Learned estimates of DFT results for materials that may not exist (not first-principles results).

Q: What does ML-HSE06 with spin–orbit coupling give for the junction between Mg0.3125Zn0.6875O and In0.125Ga0.875N, strained to ZnO (0001) (remark: this method failed a lab check)?
A: The conduction-band offset (In0.125Ga0.875N minus Mg0.3125Zn0.6875O) is -0.46 eV.

Q: What does ML-HSE06 with spin–orbit coupling give for the junction between Al0.5Ga0.5As and In0.9375Ga0.0625P, strained to GaAs (001) (remark: this method failed a lab check)?
A: The conduction-band offset (In0.9375Ga0.0625P minus Al0.5Ga0.5As) is -0.55 eV.

Q: What does ML-HSE06 with spin–orbit coupling give for Si0.96875Sn0.03125/In0.5Ga0.5P on Al0.5625Ga0.4375As(110) (remark: this method failed a lab check)?
A: The conduction-band offset (In0.5Ga0.5P minus Si0.96875Sn0.03125) is 0.52 eV.

Task: estimate the ML-HSE06 with spin–orbit coupling result for the junction between In0.625Al0.0625Ga0.3125Sb and InAs, strained to GaSb (001) (remark: this method failed a lab check).
Answer: conduction-band offset (InAs minus In0.625Al0.0625Ga0.3125Sb) -0.81 eV

Q: What does ML-HSE06 with spin–orbit coupling give for Si/AlP0.6875Sb0.3125 on GaAs0.5625P0.4375(001) (remark: this method failed a lab check)?
A: The conduction-band offset (AlP0.6875Sb0.3125 minus Si) is 0.32 eV.

Q: What does ML-HSE06 with spin–orbit coupling give for the junction between InAs0.5P0.5 and Al0.25Ga0.75As0.5Sb0.5, strained to InP (001) (remark: this method failed a lab check)?
A: The conduction-band offset (Al0.25Ga0.75As0.5Sb0.5 minus InAs0.5P0.5) is 0.63 eV.

Q: What does ML-HSE06 with spin–orbit coupling give for the junction between GaP and AlAs, strained to GaP (001) (remark: this method failed a lab check)?
A: The conduction-band offset (AlAs minus GaP) is -0.52 eV.

Q: What does ML-HSE06 with spin–orbit coupling give for the junction between Cd0.25Zn0.75O and In0.25Al0.75N, strained to GaN (0001) (remark: this method failed a lab check)?
A: The conduction-band offset (In0.25Al0.75N minus Cd0.25Zn0.75O) is 1.01 eV.

Task: estimate the ML-HSE06 with spin–orbit coupling result for the junction between GaAs and Si0.75Ge0.25, strained to Si (001) (remark: this method failed a lab check).
Answer: conduction-band offset (Si0.75Ge0.25 minus GaAs) -0.30 eV

Task: estimate the ML-HSE06 with spin–orbit coupling result for Zn0.875Mg0.125Se/Cd0.125Mg0.875S0.625Se0.375 on GaAs0.75Sb0.25(001) (remark: this method failed a lab check).
Answer: conduction-band offset (Cd0.125Mg0.875S0.625Se0.375 minus Zn0.875Mg0.125Se) 0.30 eV

Task: estimate the ML-HSE06 with spin–orbit coupling result for the junction between ZnO and In0.375Al0.5Ga0.125N, strained to ZnO (0001) (remark: this method failed a lab check).
Answer: conduction-band offset (In0.375Al0.5Ga0.125N minus ZnO) -0.11 eV

Task: estimate the ML-HSE06 with spin–orbit coupling result for the junction between Al0.5625Ga0.4375As0.8125Sb0.1875 and In0.375Ga0.625As0.3125P0.6875, strained to GaAs (001) (remark: this method failed a lab check).
Answer: conduction-band offset (In0.375Ga0.625As0.3125P0.6875 minus Al0.5625Ga0.4375As0.8125Sb0.1875) -0.24 eV

Task: estimate the ML-HSE06 with spin–orbit coupling result for the junction between InAs and Hg0.3125Cd0.6875S, strained to InAs0.5P0.5 (001) (remark: this method failed a lab check).
Answer: conduction-band offset (Hg0.3125Cd0.6875S minus InAs) 0.04 eV

Task: estimate the ML-HSE06 with spin–orbit coupling result for the junction between GaAs and Al0.5625Ga0.4375As0.9375P0.0625, strained to GaAs (001) (remark: this method failed a lab check).
Answer: conduction-band offset (Al0.5625Ga0.4375As0.9375P0.0625 minus GaAs) 0.30 eV

Task: estimate the ML-HSE06 with spin–orbit coupling result for Si0.15625Ge0.78125Sn0.0625/Si0.71875Ge0.28125 on Si(001) (remark: this method failed a lab check).
Answer: conduction-band offset (Si0.71875Ge0.28125 minus Si0.15625Ge0.78125Sn0.0625) -0.18 eV

Task: estimate the ML-HSE06 with spin–orbit coupling result for Al0.125Ga0.875As/In0.5Al0.5As on GaAs(001) (remark: this method failed a lab check).
Answer: conduction-band offset (In0.5Al0.5As minus Al0.125Ga0.875As) 0.03 eV